Properties predicted by machine learning (not simulated directly):

At the ML-r2SCAN level, the (100) facet of C$_{10}$H$_{18}$N$_{2}$O$_{2}$ in P$\bar{1}$ shows a surface energy of 0.07 J/m². At the ML-r2SCAN level, a dilute Cu solute in Zr in P6/mmm shows an impurity solution energy relative to its pure element of 0.56 eV. According to ML-r²SCAN+rVV10, the (311) facet of GeLiO$_{5}$Ta in C2/c has a surface energy of 1.32 J/m². According to ML-r²SCAN with HSE06 band edges, AuCu in contact with 4H-SiC(0001) (remark: this method failed a lab check) has a Schottky barrier Φ$_{n}$ of 1.63 eV. At the ML-r²SCAN+rVV10 level, the (100) facet of GeN$_{2}$Zn in Pna2$_{1}$ shows a surface energy of 2.08 J/m². At the ML-r2SCAN level, InO$_{13}$Sb$_{3}$SnSr$_{2}$ in Amm2 (remark: without LO-TO splitting) shows a highest phonon wavenumber at q = 0 (without LO–TO splitting) of 762 cm^-1. According to ML-HSE06, a Ti-on-P substitution in Cu$_{4}$P$_{8}$Si in I4$_{1}$/a (remark: further charges may be stable) has a charge-state transition level (−/0) referenced to the VBM of 1.02 eV. According to an ML model of a learned potential, melt-quenched amorphous gallium-germanium-silicon-selenium-sulfur (10 at.% Ga, 17 at.% Ge, 9 at.% Si, 50 at.% Se and 14 at.% S) has a mass density (ρ) of 3.80 g/cc. At the ML-HSE06 level, KP3O8 in P21/c shows an estimated band gap of 7.27 eV. At the ML-r²SCAN+rVV10 level, S$_{6}$Sb$_{2}$Si in P2/c (remark: without LO-TO splitting) shows a highest phonon wavenumber at q = 0 (without LO–TO splitting) of 569 cm^-1. At the ML-HSE06 level, F$_{13}$Li$_{5}$Zr$_{2}$ in Cmcm shows a high-frequency dielectric constant of 2.16. At the ML-r²SCAN+rVV10 level, a Ca$_{3}$GeO(121)/AlAs(111)A stack (remark: this method failed a lab check) shows a work per unit area to separate the interface into two free surfaces of 1.50 J/m².